Estimates for ideal, clean interfaces

Within ML-r2SCAN+rVV10, Fm-3m Pt(111) on I4/mcm Ta2Ni(101) is found to have an interface separation energy of 5.91 J m⁻².
Within ML-r2SCAN+rVV10, Pm-3m VTc(111) on Fd-3m HfMo2(110) is found to have an interface separation energy of 5.52 J m⁻².
Within ML-r2SCAN+rVV10, the Ta₅B₆(010) [Cmmm]/Ta₂Te₃(20-1) [C2/m] interface is found to have an interface separation energy of 0.95 J m⁻².
the BaTe₂(112) [I4/mcm]/Ag₃AsS₄(110) [Pmn2₁] interface was studied in ML-r2SCAN+rVV10, where its interface separation energy equals 0.55 J m⁻².
the NaCl(100) [Fm-3m]/Cu₂HgSiTe₄(103) [I-42m] interface was studied in ML-r2SCAN+rVV10, where its interface separation energy equals 0.25 J m⁻².
the NbSi₂(0001) [P6₂22]/La₄Ti₃O₁₂(0001) [R-3] interface was studied in ML-r2SCAN+rVV10 (remark: this method failed a lab check: work of separation), where its interface separation energy equals 1.13 J m⁻².
Within ML-r2SCAN+rVV10, Fm-3m ThO2(111) on Fm-3m SrO(100) is found to have an interface separation energy of 0.41 J m⁻².
P21/c MoO2(10-1) on Pm-3m ScAl3(111) was studied in ML-r2SCAN+rVV10, where its interface separation energy equals 2.81 J m⁻².
Within ML-r2SCAN+rVV10, the SiC₂N₄(110) [Pn-3m]/Rb₂O(110) [Fm-3m] interface is found to have an interface separation energy of 0.86 J m⁻².
Within ML-r2SCAN+rVV10, the HgIn(10-14) [R-3m]/MgO(100) [Fm-3m] interface (remark: this method failed a lab check: work of separation) is found to have an interface separation energy of 0.43 J m⁻².
Within ML-r2SCAN+rVV10, the HfO₂(101) [P4₂/nmc]/Rb₂PtCl₆(111) [Fm-3m] interface is found to have an interface separation energy of 0.52 J m⁻².
Within ML-r2SCAN+rVV10, Zn(0001) on MgAl2O4(001) (spinel structure) (remark: this method failed a lab check: a work of adhesion's change between two substrates) is found to have a work of interfacial separation per unit area of 0.43 J m⁻².
Within ML-r2SCAN+rVV10, the Ir(111) [Fm-3m]/WSi₂(001) [I4/mmm] interface is found to have an interface separation energy of 4.77 J m⁻².
Within ML-r2SCAN+rVV10, F-43m CdS(110) on P4mm BaTiO3(110) is found to have an interface separation energy of 1.12 J m⁻².
Within ML-r2SCAN+rVV10, the Hf₅Si₃(10-10) [P6₃/mcm]/BiVO₄(010) [Pbcn] interface (remark: this method failed a lab check: work of separation) is found to have an interface separation energy of 3.2 J m⁻².
Within ML-r2SCAN+rVV10, Fd-3m Si(100) on R-3c LaAlO3(01-12) is found to have an interface separation energy of 2.5 J m⁻².
Within ML-r2SCAN+rVV10, Rh(111) on Si₃N₄(0001) (β-silicon nitride type) (remark: this method failed its lab check) is found to have a work of interfacial separation per unit area of 2.71 J m⁻².
Within ML-r2SCAN+rVV10, the Yb(100) [Fm-3m]/YScO₃(001) [Pnma] interface (remark: this method failed a lab check: work of separation) is found to have an interface separation energy of 1.41 J m⁻².
Within ML-r2SCAN+rVV10, the Co(100) [Fm-3m]/Rh(110) [Fm-3m] interface is found to have an interface separation energy of 4.16 J m⁻².
Within ML-r2SCAN+rVV10, the TmAu(110) [Pm-3m]/Nb₃Te(110) [Pm-3n] interface is found to have an interface separation energy of 3.02 J m⁻².
the NiMnSb(111) [F-43m]/LaMg₃(100) [Fm-3m] interface was studied in ML-r2SCAN+rVV10, where its interface separation energy equals 2.33 J m⁻².
Hf(0001) on rock salt-type TiC(001) was studied in ML-r2SCAN+rVV10 (remark: this method has passed no lab check, and failed one on pairs that react), where its work of interfacial separation per unit area equals 3.53 J m⁻².
the TbMg(110) [Pm-3m]/V₃Si(110) [Pm-3n] interface was studied in ML-r2SCAN+rVV10, where its interface separation energy equals 2.9 J m⁻².
the WC(11-20) [P-6m2]/YPd₃(100) [Pm-3m] interface was studied in ML-r2SCAN+rVV10, where its interface separation energy equals 3.7 J m⁻².